None of the values below was calculated or measured; each is a machine-learned estimate of what the named method would yield. Some random noise has been added.

Evaluating the binding energy (positive if they attract) (between neutral defects) for the Al_Ge–Hf_Ge center in Ge with ML-estimated HSE06 gives -0.4 eV.
The short answer is that the ML-estimated r2SCAN solute segregation energy (energy with the dopant at its preferred interface site less that with it in the semiconductor) for an interface between TiCu2Al and SiGe(110) containing In on the Si sublattice (remark: an idealized interface) is -1.0 eV.
Using ML-estimated HSE06, we find that the binding energy (positive if they attract) (between neutral defects) for O-site Si paired with a F interstitial defect in beta-Ga2O3 is 2.8 eV.
With ML-estimated HSE06, the complex binding energy for neutral defects (energy cost of separating the pair) for the Si–C complex (Si<sub>O</sub>–C<sub>i</sub>) in cassiterite (tin dioxide) is 3.42 eV.
For the Ir(001)/Y2O3(110) junction incorporating S at 2.5 atoms per nm² (remark: not checked against measurements), the interfacial work of separation at the ML-estimated r2SCAN level of theory is about 1.0 J/m2.
Our ML-estimated HSE06 estimate of the association energy (positive means attraction) for neutral pair from neutral constituents for a F–B defect pair (F_Ge–B_i) in zinc-blende Si0.5Ge0.5 (F-43m, compositionally ordered alloy) is about 4.3 eV.
Applied to the calcium–nitrogen complex (Ca_Ge–N_i) in zincblende SiGe (ordered alloy phase), ML-estimated HSE06 gives the complex binding energy (neutral defects, isolated defects minus complex) as 2.9 eV.
For the relaxed film-substrate work of separation for Tl(0001) on TaSi2(10-11) with C impurities at 8.8e14 cm⁻² where the two meet (remark: this method has passed no lab check, and failed one on pairs that react), the ML-estimated r2SCAN+rVV10 value is 0.8 J/m2.
If ML-estimated r2SCAN is used for the TiAl(101)/TaB(111) interface after the addition of O at a coverage of 0.71 ML (remark: not checked against measurements), the resulting relaxed interfacial work of separation is 0.9 J/m2.
ML-estimated HSE06 | Si-I containing an interstitial N atom attached to the vacancy-centred NV cluster | interstitial trapping energy (energy before capture minus energy after, neutral charge states throughout) | 4.25 eV
At the ML-estimated HSE06 level, the binding energy (positive if they attract) (between neutral defects) for a vacancy–Ag defect pair (v_Zn–Ag_Zn) in ZnSe (zinc selenide) is about -0.02 eV.
